{"formula": "Ti2Ga on top of 6H-SiC(000-1)", "xc": "ML-r2SCAN with HSE06 band edges", "remark": "this method failed a lab check", "electron barrier [eV]": 0.7}
{"formula": "CdSSe2Zn2", "sg": "Cmc21", "xc": "an ML model of a calculation of effective masses (r2SCAN on HSE06+D3's structure, without spin-orbit coupling)", "mean hole mass [mₑ]": 0.9}